Compound	Symmetry	System	Method	Isotopically pure lattice thermal conductivity [W/(m K)]
monoclinic CsSbSe2	P21/c	calculated at 300 K	ML-r2SCAN meta-GGA	0.44